Estimated by a model fitted to DFT

Within estimated HSE06, the Sc_Si-Fe_i pair in beta-Si3N4 is found to have a binding energy (positive if they attract) (Fermi level at the valence band's top) of 1.7 eV.
Within ML-r2SCAN, N-site H with an adjacent N vacancy in TiN (rock-salt) is found to have an activation energy for migration of 2.54 eV.
Cr_i, q = +2 in SiGe (space group F-43m) (ordered zinc-blende) was studied in surrogate HSE06, where its activation energy for migration equals 0.81 eV.
A complex of aluminum on the zirconium site and substitutional tantalum on the zirconium sublattice in monoclinic ZrO2 (space group P21/c) was studied in estimated HSE06, where its equilibrium binding energy at mid-gap equals 0.34 eV.
Within ML-HSE06, substitutional Sn on the Si sublattice paired with a N vacancy in orthorhombic Si2N2O (remark: shallow levels aren't counted) is found to have a transition level above valence band (-1/-2) of 5.63 eV.
The first-neighbour pair formed by a single Zn atom replacing Si and Ba on the Si sublattice in low quartz (SiO2) was studied in estimated HSE06 (remark: shallow levels aren't counted), where its thermodynamic -3/-4 level above the valence band equals 4.75 eV.
Within ML-predicted HSE06, the first-neighbour pair formed by Nb substituting for La and the F_O substitutional defect in rhombohedral LaAlO3 (space group R-3c) (remark: shallow levels aren't counted) is found to have an energy of the +3/+2 transition above the valence band top of 2.99 eV.
A complex of Mg at a Si site and Sb in place of one Si atom in 4H-SiC was studied in surrogate HSE06, where its binding energy at E_F = mid-gap equals 0.84 eV.